According to ML-r2SCAN meta-GGA, triclinic Ba2Hf3Mn2WN10 (P1) has a maximum local spin magnetic moment μ_spin within a sphere of 2.64 Bohr magnetons.
At the ML-r2SCAN meta-GGA level, monoclinic Y5Co (C2/m) shows a maximum local spin magnetic moment μ_spin within a sphere of 1.43 Bohr magnetons.
According to ML-r2SCAN meta-GGA, orthorhombic SrCo2PN (Cmcm) has a maximum local spin magnetic moment μ_spin within a sphere of 1.16 Bohr magnetons.
At the ML-r2SCAN meta-GGA level, hexagonal Na3Mg2Co3N3 (P-62m) shows a maximum local spin magnetic moment μ_spin within a sphere of 1.50 Bohr magnetons.
According to ML-r2SCAN meta-GGA, Nb2V2N4O2F13 (P3) has a maximum local spin magnetic moment μ_spin within a sphere of 0.63 Bohr magnetons.
According to ML-r2SCAN meta-GGA, CrHf4S8 (C2/m) has a maximum local spin magnetic moment μ_spin within a sphere of 3.27 Bohr magnetons.
According to ML-r2SCAN meta-GGA, orthorhombic ScFeMg (Pnma) has a maximum local spin magnetic moment μ_spin within a sphere of 2.49 Bohr magnetons.
At the ML-r2SCAN meta-GGA level, orthorhombic YCr2SiC (Cmcm) shows a maximum local spin magnetic moment μ_spin within a sphere of 1.64 Bohr magnetons.
At the ML-r2SCAN meta-GGA level, orthorhombic VWMo4 (Cmmm) shows a maximum local spin magnetic moment μ_spin within a sphere of 0.67 Bohr magnetons.
According to ML-r2SCAN meta-GGA, V4Ge2Pt3Se12 (I23) has a maximum local spin magnetic moment μ_spin within a sphere of 1.83 Bohr magnetons.
According to ML-r2SCAN+U, monoclinic FeIn2GeO6 (C2/c) has a maximum local spin magnetic moment μ_spin within a sphere of 3.43 Bohr magnetons.
At the ML-r2SCAN meta-GGA level, CuNi2VSe4 (P-42m) shows a maximum local spin magnetic moment μ_spin within a sphere of 0.78 Bohr magnetons.